Predictions of a model fitted to DFT for possibly hypothetical materials (not first-principles results).

crystal; symmetry; system; theory; remark; IP [eV]
ScS3; P-1; (001) slab; ML-r²SCAN+rVV10; -; 6.2
Nb4Ba3O13; P4/mmm; (104) slab; ML-r2SCAN; -; 6.0
Sn2Al2O7; P2_1/m; (011) slab; ML-r²SCAN+rVV10; -; 7.7
LiSiNbO5; Pnma; (100) surface; ML-r²SCAN+rVV10; -; 7.2
ScMoP3O10; C2; (100) surface; ML-r2SCAN; -; 5.6
Cs6Sr3Ca2PF13; Cc; (010) surface; ML-r2SCAN; -; 2.4
BeSr2Se3; C2/c; (001) slab; ML-r²SCAN+rVV10; -; 5.0
strontium selenite; P1; (2-10) slab; ML-r2SCAN; -; 6.0
TiNiSiO5; C2/c; (100) slab; ML-r²SCAN+U; -; 7.2
W8ScBa7O32; P1; (20-1) slab; ML-r2SCAN; -; 3.4
Zr3O3N2; Cmcm; (011) slab; ML-r²SCAN+rVV10; -; 5.6
KTP-type RTP; -; (120) slab; ML-r2SCAN; -; 5.9
ZnSiON; Pmc2_1; (110) slab; ML-r2SCAN; -; 5.3
CdK6As2Te; R-3m; (01-12) slab; ML-r²SCAN+rVV10; -; 2.5
RhLiF4; P2_1/c; (11-1) slab; ML-r2SCAN; -; 7.0
AgRb2F5; P4/mmm; (100) slab; ML-r2SCAN; -; 6.5
zinc aluminum sulfide; P-3m1; (0001) slab; ML-r²SCAN+rVV10; -; 5.0
rubidium metaperiodate; I4_1/a; (112) slab; ML-r2SCAN; -; 7.7
Ba2TeO5; C2/c; (100) surface; ML-r2SCAN; -; 4.2
Sr2Tm2O5; Cmcm; (130) surface; ML-r²SCAN+rVV10; 4f levels left out; 4.0
CuY2KS4; Cmcm; (132) slab; ML-r2SCAN; -; 4.4
Ti2Sr3O7; Cmcm; (100) slab; ML-r2SCAN; -; 4.1
Ti3Cs4S14; C2/c; (110) slab; ML-r²SCAN+rVV10; -; 4.3
DyRbO2; R-3m; (0001) slab; ML-r2SCAN; 4f levels left out; 1.7